# Output of a DFT surrogate (not first-principles results)

Q: What does ML-r2SCAN meta-GGA give for Co7Ga4Hf3O7Rh3 in R-3m, No. 166?
A: The maximum sphere-projected spin moment is 1.59 μB.

Q: What does ML-r2SCAN meta-GGA give for Al2B2Fe2Ir in Cmmm, No. 65?
A: The maximum sphere-projected spin moment is 1.67 μB.

Task: estimate the ML-r2SCAN meta-GGA result for MnRh6Ru5 in Immm, No. 71.
Answer: maximum sphere-projected spin moment 3.65 μB

Task: estimate the ML-r2SCAN meta-GGA result for Hf6Ir2V in Cmm2, No. 35.
Answer: maximum sphere-projected spin moment 1.41 μB

Q: What does ML-r2SCAN meta-GGA give for Cr6Cu5Ni in Immm, No. 71?
A: The maximum sphere-projected spin moment is 2.97 μB.

Task: estimate the ML-r2SCAN meta-GGA result for La2MnRhSi4 in Amm2, No. 38.
Answer: maximum sphere-projected spin moment 3.47 μB

Task: estimate the ML-r²SCAN+U result for Cu2NiWO6 in P21/c.
Answer: maximum sphere-projected spin moment 1.66 μB

Q: What does ML-r²SCAN+U give for CuLi2O9Pa2Ti in R3c, No. 161?
A: The maximum sphere-projected spin moment is 0.74 μB.

Q: What does ML-r2SCAN meta-GGA give for Co2AsIn in Fm-3m?
A: The maximum sphere-projected spin moment is 0.99 μB.

Q: What does ML-r2SCAN meta-GGA give for ZrTi2Mn4Al15Fe8 in P4/mmm?
A: The maximum sphere-projected spin moment is 2.92 μB.

Task: estimate the ML-r2SCAN meta-GGA result for FeMg3Zn4 in P4/mmm, No. 123.
Answer: maximum sphere-projected spin moment 2.89 μB

Task: estimate the ML-r2SCAN meta-GGA result for Ce3Pt4V in P3m1, No. 156.
Answer: maximum sphere-projected spin moment 1.44 μB

Q: What does ML-r²SCAN+U give for NaNpCl6 in P-31c?
A: The maximum sphere-projected spin moment is 2.30 μB.

Q: What does ML-r2SCAN meta-GGA give for GeSc2VZr in P-3m1, No. 164?
A: The maximum sphere-projected spin moment is 2.13 μB.

Task: estimate the ML-r²SCAN+U result for BInMnO4 in P-6m2, No. 187.
Answer: maximum sphere-projected spin moment 4.19 μB

Task: estimate the ML-r2SCAN meta-GGA result for Fe3P4RhRu3 in P-6m2, No. 187.
Answer: maximum sphere-projected spin moment 2.44 μB

Q: What does ML-r2SCAN meta-GGA give for CoRuV in Amm2, No. 38?
A: The maximum sphere-projected spin moment is 1.37 μB.

Q: What does ML-r2SCAN meta-GGA give for CuFeV2 in Fm-3m, No. 225?
A: The maximum sphere-projected spin moment is 2.30 μB.

Task: estimate the ML-r²SCAN+U result for CrF7Sn in P2/c, No. 13.
Answer: maximum sphere-projected spin moment 2.36 μB

Q: What does ML-r2SCAN meta-GGA give for CoSi2Sn in Pmmn, No. 59?
A: The maximum sphere-projected spin moment is 0.54 μB.

Q: What does ML-r2SCAN meta-GGA give for IrPt2Sc6 in Immm, No. 71?
A: The maximum sphere-projected spin moment is 0.13 μB.

Task: estimate the ML-r2SCAN meta-GGA result for CrCoMo2Pt2 in Fmmm.
Answer: maximum sphere-projected spin moment 2.42 μB

Task: estimate the ML-r2SCAN meta-GGA result for AlCo2InNbZr5 in Pm-3m, No. 221.
Answer: maximum sphere-projected spin moment 1.53 μB

Task: estimate the ML-r²SCAN+U+rVV10 result for Ag3Cu2F11P in P6422, No. 181.
Answer: maximum sphere-projected spin moment 0.56 μB

Q: What does ML-r2SCAN meta-GGA give for MnZn5 in I4/mcm, No. 140?
A: The maximum sphere-projected spin moment is 3.68 μB.

Q: What does ML-r2SCAN meta-GGA give for Co2Ir2C3 in C2/m?
A: The maximum sphere-projected spin moment is 0.93 μB.

Q: What does ML-r2SCAN meta-GGA give for Mn5Mo2Nb6Ta6W5 in Immm, No. 71?
A: The maximum sphere-projected spin moment is 2.66 μB.

Task: estimate the ML-r2SCAN meta-GGA result for La6UGe2Se14S in P1.
Answer: maximum sphere-projected spin moment 1.98 μB

Q: What does ML-r2SCAN meta-GGA give for Co7FeTi7Zn2 in P4/mmm, No. 123?
A: The maximum sphere-projected spin moment is 1.44 μB.

Q: What does ML-r²SCAN+U give for FeO5Sb in C2/c, No. 15?
A: The maximum sphere-projected spin moment is 3.37 μB.

Q: What does ML-r2SCAN meta-GGA give for Bi8In7Sn10V12 in P4/mmm, No. 123?
A: The maximum sphere-projected spin moment is 1.71 μB.

Task: estimate the ML-r²SCAN+U result for CsUCl5 in C2/c.
Answer: maximum sphere-projected spin moment 1.95 μB